Estimated by a model fitted to DFT

ML-predicted hybrid DFT (HSE06) run on 3C-silicon carbide, rhenium replacing carbon neighboring beryllium replacing carbon (remark: shallow levels aren't counted) finished: transition level above valence band (+3/+2) = 0.02 eV
ML-predicted hybrid DFT (HSE06) run on monoclinic HfO2 (P21/c), Nb on Hf's site next to Ta on Hf's site finished: binding energy (positive if they attract) (between neutral defects) = 0.37 eV